Predictions of a model fitted to DFT for known or invented materials (not simulated directly):

amorphous Sb41Si24Sn19Al16 oxide by ML-r2SCAN+rVV10 (remark: a learned potential made the glass) -> tensile modulus 85 GPa
a-GeAsTe (atomic ratio Ge:As:Te = 42:18:40) by ML-r2SCAN+rVV10 (remark: a learned potential made the glass) -> tensile modulus 31 GPa
a-Si:H (75 at.% Si and 25 at.% H, density 2.090 g/cm³) by ML-r2SCAN+rVV10 (remark: a learned potential made the glass) -> tensile modulus 83 GPa
a-Si–Al–B–Ca–O–N (17.3 at.% Si, 11.2 at.% Al, 9.4 at.% B, 8.9 at.% Ca, 10.6 at.% O and 42.5 at.% N) by ML-r2SCAN+rVV10 (remark: a learned potential made the glass) -> tensile modulus 159 GPa